Estimated by a model fitted to DFT

Task: estimate the estimated r²SCAN+rVV10 result for Fm-3m Cu(100) on P-3m1 TiS2(0001) (remark: this method failed a lab check: work of separation).
Answer: ideal work of separation 1.59 J m⁻²

Q: What does estimated r²SCAN+rVV10 give for R-3m MoB2(10-11) on P4/mmm FeNi(001)?
A: The ideal work of separation is 5.49 J m⁻².